Learned estimates of DFT results for materials that may not exist (not first-principles results):

Calculations on the interface between Pb(001) and Ta-terminated TaN(10−11) (tungsten carbide structure) with ML-r2SCAN+rVV10 (remark: this method failed a lab check) yield a work of separation of 2.23 J/m^2.